Machine-learning estimates, not calculations

surrogate HSE06 gives migration of the Si interstitial in bulk 2H-WSe2 (charge state 0) a migration barrier of 0.9 eV.

estimated r2SCAN gives migration of the Li interstitial in ordered zinc-blende InGaAs2 (charge state +1) a migration barrier of 0.44 eV.